Approximate values from a learned model for known or invented materials (not simulated directly):

ML-r2SCAN with hybrid band edges predicts that a-AlO1.29N0.14 on indium antimonide (remark: a learned potential made the glass; this method failed a lab check) has a ΔEc (Al1O1.29N0.14 relative to InSb) of 3.2 eV. ML-r2SCAN predicts that GeSbSe glass (atomic ratio Ge:Sb:Se = 19:20:61) (remark: a learned potential made the glass) has a static dielectric constant ε0 of 16. ML-r2SCAN predicts that ScPd15O4 in No. 123 has a G of 38 GPa. ML-HSE06 gives AgAuGa2O4 in No. 166 an estimated VBM–CBM gap of 1.1 eV. an ML model of a dielectric-dependent hybrid + SOC gives the β-AlGaO3/β-AlInxGa1−xO3 (x = 0.25) interface, strained to β-Al0.5In0.25Ga1.25O3 (−201) (remark: this method failed a lab check) a conduction band offset Ec(β-AlIn0.25Ga0.75O3) − Ec(β-AlGaO3) of -0.2 eV. ML-r2SCAN predicts that a dilute Ga solute in Nb in Im-3m has a solution enthalpy referenced to the pure solute element of -0.8 eV. ML-HSE06 gives GaIrS3 in No. 11 an estimated VBM–CBM gap of 1.9 eV. an ML model of a learned potential gives Si–Al–La–O glass (21.7 at.% Si, 11.1 at.% Al, 2.9 at.% La and 64.3 at.% O) a density of 2.7 g cm⁻³. ML-r2SCAN with HSE06 band edges gives Ge_Sn in ordered BeSn0.5Si0.5As2 in No. 82 (at the defect's most favorable μ limit) (remark: further charges may be stable) a formation energy ΔEf with the Fermi level at the center of the bandgap of 0.0 eV. ML-HSE06 predicts that ordered Mg0.625Cd0.375S in No. 119 has an estimated VBM–CBM gap of 3.4 eV. ML-HSE06, on the structure from r2SCAN+rVV10 predicts that DyHoH2S2 in No. 148 has a HSE06 electronic dielectric constant of 6.2. ML-r2SCAN gives Sr5Ge3 on GaP(110) an interfacial energy of -0.1 J/m^2. ML-HSE06 gives Nb on Sn's site in SnSe2 in P-3m1 (remark: further charges may be stable) a (+/0) thermodynamic transition level above the valence band edge of 0.7 eV. ML-r2SCAN with hybrid band edges gives amorphous Al0.8Sm0.2O1.09N0.27 on GaN (remark: a learned potential made the glass; this method failed a lab check; 4f levels left out) a ΔEc (Al0.8Sm0.2O1.09N0.27 relative to GaN) of 1.9 eV. ML-r2SCAN with HSE06 band edges gives Cl_O in BaIn(BO3)F2 in No. 176 (at the defect's most favorable μ limit) (remark: further charges may be stable) a formation energy ΔEf with the Fermi level at the center of the bandgap of 2.1 eV. ML-r2SCAN predicts that ZnIrTeO6 in No. 163 (remark: without LO-TO splitting) has a highest Γ-point phonon frequency of 689 cm⁻¹.